tetragonal GaMnSi (I4mm, no. 107), T = 300 K | ML-r2SCAN | κL (isotopically pure): 20.7 W/(m K)
rhombohedral NaNdTe₂(0001) (R3̄m, no. 166), from the bulk band edges | ML-HSE06 (remark: 4f levels left out) | VBM depth below vacuum: 3.76 eV
cubic SSe₇Zn₈ (F4̄3m, no. 216), S antisite on the Zn site (S_Zn), at the chemical potential limit most favorable to the defect | ML-r²SCAN with HSE06 band edges (remark: further charges may be stable) | formation energy (EF = Eg/2): 2.41 eV
monoclinic CoLiO₂ (C2/m, no. 12) | ML-r2SCAN | shear modulus: 99 GPa
bilayer HfTeSe4 | ML-r²SCAN+rVV10 (remark: this method failed a lab check) | ideal work of separation: 0.276 J m⁻²
triclinic BC₄KO₈ (P1, no. 1), B_C + C_B antisite pair, charge: 0 | ML-r2SCAN | antisite pair formation energy (nearby sites): 0.80 eV
Y2Pd2O5 (P42/m) | ML-r2SCAN | static relative permittivity: 17.2
interface of ZnSe with In₀.₇₅Ga₀.₂₅As₀.₃₁₂₅P₀.₆₈₇₅ (substrate: GaSb(001)) | ML-HSE06+SOC (remark: this method failed a lab check) | conduction-band offset (In₀.₇₅Ga₀.₂₅As₀.₃₁₂₅P₀.₆₈₇₅ minus ZnSe): -0.34 eV
melt-quenched amorphous 51HfO₂·34ZrO₂·15BaO | ML-r²SCAN+rVV10 (remark: a learned potential made the glass) | mass per unit volume: 7.29 g/cm³
amorphous Al37Si35Na28 oxide | ML-r²SCAN+rVV10 (remark: a learned potential made the glass) | elastic modulus (E): 70 GPa
melt-quenched amorphous 90.7SiO₂·5.5La₂O₃·3.8B₂O₃ | ML-r²SCAN+rVV10 (remark: a learned potential made the glass) | formation energy E_f: -3.02 eV per atom
P63/mmc La(0001) on C2/m Gd3BiO3(001) | ML-r²SCAN+rVV10 with HSE06 band edges (remark: this method failed a lab check; 4f levels left out) | barrier height ΦBn: 0.68 eV